Surrogate-model predictions

estimated r2SCAN meta-GGA predicts that diffusion of Si-site Cr via Si vacancies in carborundum (F-43m, cubic) (3C, q = -1) has a migration barrier of 4.05 eV.